Properties predicted by machine learning for real and hypothetical materials.

ML-HSE06 run on P [P-1], S on P's site (remark: further charges may be stable) finished: trap level E_t − E_v (0/1-) = 1.75 eV